ML estimates for real and hypothetical materials.

Calculations on the dilute limit of Pd doping in In [P63/mmc] with ML-DFT (r2SCAN) yield a heat of solution ΔH_sol from the pure element of -0.46 eV.

Calculations on a film of CoSi(111) [P213] on SrZn2P2(0001) [P-3m1] with ML-r²SCAN+rVV10 with HSE06 band edges (remark: this method failed a lab check) yield an electron Schottky barrier of 0.73 eV.